Estimates, from a fitted model

# ML-estimated volume per atom [Å^3]; ML-estimated melting point [kelvin]; ML-estimated thermal conductivity [W m⁻¹ K⁻¹]; ML-estimated characteristic Debye temperature [K]
SrAuN 20.4 1400 3.03 225
La₆S₄ClN₃ [Pnma] 23.1 1800 1.75 265
NdMoN3 12.65 1800 6.2 434
Ga₀.₇B₀.₃N 9.92 1900 20.2 728
YSb₅ 28.9 1000 9.5 203
Mn₃In₄Pd [Immm] 18.35 1100 17.7 246
Y₀.₀₆Pr₁.₉₄CrN₂ 16.41 1900 2.80 326
KY₂RuO₆ 13.61 1900 2.71 420